Machine-learning estimates, not calculations

When Ti diffusing interstitially in zinc-blende GaSb (space group F-43m) (q = +1) is calculated with ML-predicted r2SCAN, the migration barrier is 1.19 eV. When migration of the In_{N}–Va_{N} pair in rock-salt ZrN (space group Fm-3m) is calculated with ML-estimated r2SCAN, the migration barrier is 3.94 eV. We ran surrogate HSE06 on F_{O}-Ta_{Be} in wurtzite BeO (space group P63mc) and found that its complex binding energy (Fermi level at the valence band maximum, positive = bound) is -2.15 eV. When Va_{O}-Li_{i} in bixbyite Sc2O3 is calculated with ML-HSE06 (remark: shallow levels aren't counted), the ε(3+/2+) − E_v is 3.26 eV.